Estimates, from a fitted model

For each compound: ML-estimated formation enthalpy [eV per atom]; ML-estimated shear modulus [gigapascals]; ML-estimated atomic volume [Å^3]
As3K2Na3Se7: -0.77, 9, 28.2
La5Zn8: -0.34, 21, 24.0
F5In: -1.82, 15, 14.30
Ba3Ni3Si4: -0.56, 28, 23.3
Na2S3Sn: -1.01, 12, 24.8
Al3K2 [#139]: -0.07, 15, 29.1
BrF10Sb: -1.65, 7.6, 15.32
Ag2Ba2HgSe4: -1.10, 20, 27.4
BrF2O2Rb: -1.16, 8.0, 18.51
GdO: -3.13, 80, 14.79
AlHfTm: -0.37, 48, 22.5
sodium trichloromercurate: -1.28, 7.2, 25.9
TeS2: 0.00, 12, 26.2
CsF2I: -1.98, 7.4, 26.2
NiTc2: -0.04, 120, 13.19
CuPt2 [#140]: -0.07, 72, 14.10
B2Li3NdO6: -2.88, 45, 10.27
MnO6Ti2: -2.79, 100, 10.36
Fe4Ga2O9: -1.88, 76, 10.47
Na4N4: -0.09, 20, 14.57
Na2Pb3: -0.20, 9, 29.1
C2SrTa: -0.34, 80, 15.56
CMg3: -0.01, 36, 16.95
Cr3Ga2: -0.12, 69, 13.46
ErGaO3: -3.14, 90, 11.82
O2P: -2.17, 18, 13.53
AgNa3O11W3: -2.08, 24, 13.50
GeSnTe3: -0.19, 12, 31.0
Ca3MnO16Ti6: -3.28, 76, 11.30
ferrous hydride: 0.00, 71, 6.18
AsLaSe4: -0.98, 16, 27.4
Cs3GaO3: -1.82, 13, 23.6